Estimates from a network trained on simulations for materials that may not exist

SrScNb₂O₃N₃ (210) surface [No. 26] by ML-r2SCAN => surface energy 1.23 J/m2
K₂ThO₃ (221̄) surface [No. 15] by ML-r2SCAN+rVV10 => surface energy 0.68 J/m2
NdGaO₃ (123̄2) surface [No. 167] by ML-r2SCAN => surface energy 1.44 J/m2
Cu₁₃Ge₂ (512̄) surface [No. 12] by ML-r2SCAN => surface energy 1.31 J/m2